The following values are all machine-learning estimates of the named functional's results, rather than calculations or measurements. Some random noise has been added.

The ML-HSE06 hybrid DFT prediction for the pair binding energy for neutral pair from neutral constituents (isolated defects minus complex) of H incorporated on the O sublattice next to In incorporated on the Ge sublattice in α-quartz GeO2 (P3121, trigonal) is 2.5 eV.
The pairing energy (positive = bound) for neutral defects for manganese at the cadmium position paired with silicon at the tellurium position (Mn_Cd–Si_Te) in CdTe, according to ML-HSE06 hybrid DFT, is 1.9 eV.
The ML-r2SCAN+rVV10 prediction for the relaxed separation work (lower of the values for leaving the impurity on the film or on the substrate) of Ag(001) deposited over 11.3 B atoms per square nanometre on baddeleyite-structured ZrO2(-111) (remark: this method failed a lab check: a work of adhesion's change between two substrates) is about 1.1 J/m².
The ML-r2SCAN meta-GGA number for the segregation energy (energy change on moving the dopant from inside the semiconductor to its most stable interface site) of Er5Si3 on Ge(111) with a single P atom replacing Ge at the interface (remark: an idealized interface) is about -2.38 eV.
The ML-r2SCAN+rVV10 prediction for the film-substrate work of separation (including relaxation, with the impurity remaining on the surface where it is more stable) of the interface between Sn(100) and ε-TaN-structured TaN(10-11) containing 13.5 atoms of Cr per square nanometre (remark: this method has passed no lab check, and failed one on pairs that react) is 3.5 J/m².
For the interface segregation energy (referenced to the dopant inside the semiconductor, negative if the best interface site attracts it) of Sn occupying one Ge site at the interface that Ge(100) forms with HfSi2 (C49) (remark: an idealized interface), ML-r2SCAN meta-GGA yields about 0.2 eV.
Q: What is the ML-HSE06 hybrid DFT total vacancy-dopant binding energy for a monovacancy with one S and two Ga substituted in its first shell in Si (remark: all defects neutral)? A: 5.22 eV.
Note that the ML-HSE06 hybrid DFT binding energy (positive if they attract) (between neutral defects) for Fe on Si's site next to interstitial C in beta-Si3N4 (P63/m) is about 4.0 eV.
With exchange and correlation described by ML-r2SCAN meta-GGA, the interfacial segregation energy (energy at the preferred interface site, taking the semiconductor interior as zero) for one Ag atom in an interstitial position at the interface of Ni2Ga3 on Si(100) (remark: an idealized interface) is -2.7 eV.
For Sn at a site normally held by Si at the buried interface of Cd-covered Si(111) (remark: an idealized interface), the interface segregation energy at the ML-r2SCAN meta-GGA level of theory is about -0.3 eV.
The ML-r2SCAN+rVV10 number for the relaxed separation work (lower of the values for leaving the impurity on the film or on the substrate) of the Ru(0001)-on-C54-structured TiSi2(010) interface carrying S at 6.2 atoms per nm² (remark: this method has passed no lab check, and failed one on pairs that react) is 2.52 J/m².
The bulk-to-interface segregation energy for an extra Co atom between lattice sites where YSi meets Ge(110) (remark: an idealized interface), according to ML-r2SCAN meta-GGA, is -2.6 eV.
Using ML-r2SCAN meta-GGA, we find that the best-site segregation energy (interface minus semiconductor interior) for TiO2 on Ge(100) with Pt at an interstitial site at the interface (remark: an idealized interface; a learned potential made the glass) is -0.13 eV.
Here the binding energy (positive if they attract) (between neutral defects) for the Mn_Ge–Re_Ge complex in α-germanium is given by ML-HSE06 hybrid DFT as 1.7 eV.
Turning to the Ag(111)/Ti-terminated Ti2AlC(0001) stack with O at a dose of 4.7e14 cm^-2 between the layers (remark: not checked against measurements), the ML-r2SCAN meta-GGA relaxed work of separation (impurity left on the energetically preferred surface) amounts to 1.4 J/m².
With exchange and correlation described by ML-r2SCAN meta-GGA, the segregation energy (minimum dopant energy over interface sites minus its energy within the semiconductor) for Sn substituting for Ge at the interface that Ge(111) forms with Ta5Sb4 (remark: an idealized interface) is -0.5 eV.
